Estimates, from a fitted model

For each compound: ML-estimated enthalpy of formation from the elements [eV per atom]; ML-estimated average atomic volume [Å³ per atom]
UGeSe4, -0.9 26.1
CsRaBF6, -3.5 17.93
ThB2, -0.72 13.62
Rb4ThO5, -2.2 21.1
intermetallic ThNi3, -0.40 15.46
actinium sulfide (Ac2S3) (No. 164), -2.5 27.7
sodium uranium indium fluoride (Na5UIn3F20), -3.0 13.81
Ca3Th2MgTa2O13, -3.5 12.94